Crystal & Symmetry & Method & Enthalpy of formation [eV/atom] \\
\hline
AgMn₇ & Fm-3m, #225 & ML-PBEsol & 0.26 \\